At the ML-r²SCAN+rVV10 level, monolayer GaSe on ZrSiSe shows a unrelaxed work of separation of 0.26 J/m².
At the ML-hybrid DFT (HSE06) level, the (10-1) surface of Ba5Al4O10F2 [C2/c] (from the bulk band edges) shows an ionization potential of 5.30 eV.